ML-r2SCAN with HSE06 band edges predicts that ScRh on H-terminated diamond(001) (remark: this method failed a lab check) has an n-type barrier height of 4.3 eV.
ML-DFT (r2SCAN) predicts that Re2P on 4H-SiC(0001) has an interface energy E_int of 1.9 J/m2.
ML-DFT (r2SCAN) gives Li3Zn(TiO3)(PO4) (P21) a hole effective mass mp* of 8 mₑ.
ML-r2SCANh gives CuSb2 (Pa-3) a predicted energy gap of 0.0 eV.